* Ru3Ga2Sn (space group P4/mmm, no. 123): ML-DFT-r2SCAN minimum unscreened plasma energy over polarizations 5.96 eV
* Pt3Cu7 (space group Cmm2): ML-DFT-r2SCAN density of states at the Fermi level 0.347 per eV per atom
* CaY2Zn6 (space group P6/mmm, no. 191): ML-DFT-r2SCAN reflectance at 450 nm 42.7 %
* Ca5TeSe4 (space group I-4m2, no. 119), Se_{Ca}, at the chemical potential limit most favorable to the defect: ML-r²SCAN+rVV10 with HSE06 band edges (remark: further charges may be stable) charge-state +2 formation energy (EF at the VB maximum) 1.53 eV
* BaLa2Ni8Pt (space group R-3m, no. 166): ML-DFT-r2SCAN saturation magnetic polarisation Js 0.097 T
* ZrNbPt6 (space group P63/mmc, no. 194): ML-DFT-r2SCAN volume-normalized absorption cross section of a small nanosphere in water (400–700 nm) 6.81 μm²/μm³
* Co3Bi3IrPt7 (space group Pmma, no. 51): ML-DFT-r2SCAN ρ 16.0 g/cm3
* Ca3La2Te3Sb2 (space group R3m): ML-r²SCAN+rVV10 elastic modulus (E) 68 GPa
* SnSeS (space group P3m1), Sb on Sn's site: ML-DFT-HSE06 (remark: further charges may be stable) (0/-) CTL below the CBM 0.31 eV
* samarium chromate(V) (space group I4122, no. 98): ML-r²SCAN+U me*[001] 2.03 mₑ
* BaMg4Sc (space group Pmma, no. 51): ML-DFT-r2SCAN ratio of bulk modulus to shear modulus 1.76
* YHfF7 (space group P21, no. 4): ML-r²SCAN shifted to the HSE06 gap photovoltaic efficiency limit of a 0.5 μm film from direct optical transitions 0.0 %
* Ba2SrSc3F15 (space group P4, no. 75): ML-DFT-r2SCAN DFT+SOC formation energy -3.77 eV per atom
* Immm RbO(011) on a P-3m1 La2O2S(0001) substrate: ML-r²SCAN+rVV10 interface dipole potential step ΔV -0.70 eV
* Y2GaSi (space group P21/m, no. 11): ML-DFT-r2SCAN N(EF) 0.512 per eV per atom
* Li2Ag2TeS (space group R-3m, no. 166): ML-DFT-r2SCAN shear wave velocity 1.72 km s⁻¹
* Cd(0001) on top of W-terminated W2B(001): ML-r²SCAN+rVV10 interfacial distance 2.39 Å
* Sr3(AlO3)As (space group P63/mmc, no. 194): ML-r²SCAN shifted to the HSE06 gap birefringence at 589 nm 0.122
* Cs3ClBr2 (space group P-3m1): ML-r²SCAN+rVV10 in-plane (ab) electron effective mass 0.41 mₑ
* Cs4Sc6CCl13 (space group I41/amd, no. 141): ML-r²SCAN+rVV10 minimum unscreened plasma energy over polarizations 0.24 eV
* SrNd2O4 (space group Fd-3m, no. 227): ML-r²SCAN shifted to the HSE06 gap index of refraction n for 589 nm light 1.91
* MgPd2Si2 (space group C2/m, no. 12): ML-DFT-r2SCAN atomic volume 16.1 Å³/atom
* KLiHfBr6 (space group P-31c, no. 163): ML-r²SCAN+rVV10 predicted minimum vertical band gap in the presence of SOC 3.66 eV
* Mn6Cu5 (space group P63/mmc): ML-DFT-r2SCAN 12 component of the elastic stiffness tensor in Voigt notation 73 GPa